Neural-network predictions for possibly hypothetical materials (not calculations)

We ran ML-DFT-r2SCAN on orthorhombic ZnPt₂AuO₆ (#65) and found that its shear modulus G is 54 GPa.
When orthorhombic ordered Zr₀.₅Hf₀.₅Si (#31) is calculated with ML-DFT-PBEsol, the shear modulus G is 100 GPa.
We ran ML-r2SCAN+rVV10 on In32GeLa30Te (P4mm) and found that its shear modulus G is 27 GPa.
When CaMn3O(VO4)3 (P21/m) is calculated with ML-r2SCAN+U, the shear modulus G is 43 GPa.